1. monoclinic Hf8C3N4 (C2/m): ML-r²SCAN formation enthalpy -1.5 eV per atom
2. orthorhombic Si3P (Immm): ML-r²SCAN formation enthalpy 0.0 eV per atom
3. Cu2ZnSiS4 (C2/c): ML-r²SCAN formation enthalpy -0.6 eV per atom
4. monoclinic LuNaSi2S6 (C2/c): ML-r2SCAN+rVV10 formation enthalpy -1.3 eV per atom
5. tetragonal MgNb2Y3 (P4/mmm): ML-r²SCAN formation enthalpy 0.1 eV per atom
6. orthorhombic Nb2C3 (Fddd): ML-r²SCAN formation enthalpy -0.3 eV per atom
7. monoclinic NbSc5Gd3O14 (C2): ML-r²SCAN formation enthalpy -3.7 eV per atom
8. tetragonal RhSn2GaIn3Ca3 (P4/mbm): ML-r²SCAN formation enthalpy -0.6 eV per atom